Output of a DFT surrogate for possibly hypothetical materials (not calculations)

ML-DFT (r2SCAN) run on Co1 Ge2 Ir1 La1 in I-4m2 finished: Debye temp. = 322 K
ML-DFT (r2SCAN) run on Ba1 S28 W10 in P2/c finished: Debye temp. = 210 K